Estimates, from a fitted model

For each compound: ML-estimated highest phonon frequency [cm-1]; ML-estimated thermal conductivity [W/(m K)]
O4 Pb1 V1: 903, 2.4
P0.6N0.4: 892, 32
O4 Ti1 Tm1: 796, 2.3
monoclinic Cs1 P1 S2 (P2_1/c): 539, 1.1
LaO3: 949, 2.5
Fe5 Li3 O21 P3 Y3: 1060, 3.7
Ni11 O24 V4: 836, 4.6
Mg2As1.88P0.12O7: 1065, 4.7